Surrogate-model predictions.

* Mo3NiGe4 (space group R3): ML-DFT-r2SCAN interband ε2 at 1.25 eV 24
* TaIrAl2 (space group Pccm): ML-DFT-r2SCAN interband ε2 at 1.25 eV 26
* PtIn15 (space group P-6m2): ML-DFT-r2SCAN interband ε2 at 1.25 eV 56
* Mg3CrRu2 (space group I-4m2): ML-DFT-r2SCAN interband ε2 at 1.25 eV 32
* TiV2Mo6 (space group P-1): ML-DFT-r2SCAN interband ε2 at 1.25 eV 41
* SrBa5 (space group Cm): ML-DFT-r2SCAN interband ε2 at 1.25 eV 20
* Si4Sb (space group Imma): ML-DFT-r2SCAN interband ε2 at 1.25 eV 6
* CaMnAs2 (space group P4/nmm): ML-DFT-r2SCAN interband ε2 at 1.25 eV 6